Formula; Symmetry; Case; Functional; Remark; Formation energy E_f of the defect with charge 0 for a Fermi level at the top of the valence band [eV]
orthorhombic Ba2Sc2O5; Pnma; point defect V_Sc, in the growth environment that most promotes this defect; ML-r²SCAN with HSE06 band edges; further charges may be stable; 3.72
orthorhombic potassium metatitanate; Cmcm; point defect Nb_Ti, in the growth environment that most promotes this defect; ML-r²SCAN with HSE06 band edges; further charges may be stable; 1.27